compound  space group  case  functional  result
(111)-oriented dicalcium manganate surface  Pbam  -  ML-RPBE  E_ads(H) from RPBE -1.32 eV
(421)-oriented CrMgSe2 surface  P4/mmm  -  ML-BEEF-vdW, on RPBE's structures  BEEF-vdW oxygen adsorption energy E_ads 0.07 eV
PrV3O9  P21/m  (10-2) surface  an ML model of the study of adsorption in HSE06 (starting from r2SCAN's structures)  OH adsorption energy (HSE06) 2.26 eV
(110)-oriented Pt2Al2Zr13N surface  Cmcm  -  ML-DFT-r2SCAN  adsorption energy of CO calculated with the r²SCAN functional -3.33 eV
(01-12)-oriented PdGa7In8Ca8 surface  R3  -  an ML model of the study of adsorption in HSE06+D4 (starting from r2SCAN+rVV10's structures)  energy change on hydrogen adsorption using the HSE06 hybrid functional with Grimme's D4 dispersion -0.44 eV
(001)-oriented Fe4IrSiB2 surface  I4/mcm  -  ML-RPBE  E_ads(H) from RPBE -0.32 eV
MgCoCr4O8  F-43m  (111) surface  ML-RPBE  RPBE adsorption energy of CO -0.93 eV
Cr3SiTe3  Cm  (010) surface  ML-RPBE  E_ads(H) from RPBE -0.06 eV
(111)-oriented AlCoRh2 surface  Fm-3m  -  ML-DFT-r2SCAN  adsorption energy of CO calculated with the r²SCAN functional -2.04 eV
Hf3Ti2Si3  P63/mcm  (0001) surface  ML-DFT-r2SCAN  hydrogen adsorption energy calculated with the r²SCAN functional -1.59 eV
(131)-oriented Mo2Fe5Al4Zr3N6 surface  Cmmm  -  ML-RPBE  RPBE adsorption energy of OH -1.34 eV
Te2Ni3Si5  Ibam  (011) surface  ML-RPBE  RPBE adsorption energy of CO -0.53 eV
(110)-oriented SnMgP2 surface  I-42d  -  ML-RPBE  E_ads(Cl) from RPBE -0.72 eV
Pd3As2Sb  Pnma  (031) surface  ML-RPBE  RPBE adsorption energy of CO -0.41 eV
(100)-oriented NiAsP surface  P2_13  -  ML-RPBE  RPBE adsorption energy of OH 0.13 eV
Mn5SiB2  I4/mcm  (112) surface  an ML model of the study of adsorption in HSE06+D4 (starting from r2SCAN's structures)  CO adsorption energy (HSE06+D4) -2.21 eV
Ni7Sn2Sb3Rh9  P6/mmm  (0001) surface  an ML model of the study of adsorption in HSE06+D4 (starting from r2SCAN's structures)  energy change on hydrogen adsorption using the HSE06 hybrid functional with Grimme's D4 dispersion -0.77 eV
Sc10Sb3Te3  P-62m  (10-10) surface  ML-DFT-r2SCAN  oxygen adsorption energy calculated with the r²SCAN functional -3.55 eV
(10-1)-oriented tin(II) sulfate surface  P2_1/m  -  an ML model of the study of adsorption in HSE06 (starting from r2SCAN's structures)  HSE06-calculated fluorine adsorption energy ΔE_F 1.46 eV
(0001)-oriented Ni2CoSi3 surface  P-3m1  -  ML-RPBE  RPBE adsorption energy of HCOO -1.18 eV
CaY3Pt2  Pmc21  (100) surface  an ML model of the study of adsorption in HSE06 (starting from r2SCAN's structures)  OH adsorption energy (HSE06) -2.51 eV
(10-11)-oriented MoSc2Si6 surface  P6_222  -  ML-RPBE  E_ads(H) from RPBE -0.27 eV
(001)-oriented Al16Ag3Y4 surface  P4/mmm  -  ML-DFT-r2SCAN  hydrogen adsorption energy calculated with the r²SCAN functional -0.30 eV
(130)-oriented SnCo4Te surface  Cmcm  -  ML-RPBE  RPBE adsorption energy of OH 0.21 eV
Ir5As4  I4/m  (110) surface  an ML model of the study of adsorption in HSE06+D4 (starting from r2SCAN's structures)  energy change on nitrogen adsorption using the HSE06 hybrid functional with Grimme's D4 dispersion 0.77 eV
(010)-oriented GaAg2MgBa surface  Imm2  -  ML-DFT-r2SCAN  adsorption energy of CO calculated with the r²SCAN functional -0.81 eV
(010)-oriented Hf32CuB6Au2Se3 surface  Immm  -  ML-RPBE  E_ads(H) from RPBE -0.98 eV
TiPt5Si  P4/mmm  (110) surface  an ML model of the study of adsorption in HSE06 (starting from r2SCAN's structures)  HSE06-calculated hydrogen adsorption energy ΔE_H -0.77 eV
(112)-oriented Al2Pt3Mn surface  Imma  -  ML-DFT-r2SCAN  adsorption energy of H2O calculated with the r²SCAN functional -0.78 eV
(001)-oriented VTa2Se6 surface  C2/m  -  ML-RPBE  E_ads(H) from RPBE 0.53 eV
(010)-oriented CuBi2LaO4Br2 surface  Cccm  -  ML-RPBE  E_ads(O) from RPBE 2.34 eV
(111)-oriented Ni6VSi surface  P4/mmm  -  an ML model of the study of adsorption in HSE06 (starting from r2SCAN's structures)  HSE06-calculated chlorine adsorption energy ΔE_Cl -1.93 eV